Estimates, from a fitted model

Each compound, then its ML-estimated thermal conductivity k [W/(m K)]
sodium lead fluoride (Na2PbF6): 2.17
barium cesium niobium oxide (Ba3CsNbO6): 0.78
NdZn2Sb2: 12.7
Zn4Br5N5: 1.63
barium sodium molybdenum oxide (Ba5Na2Mo3O15): 1.95
LiYS2 (R-3m): 3.31
Nd3InS6: 1.22
neodymium ytterbium vanadium oxide (Nd0.03Yb0.97VO4): 4.13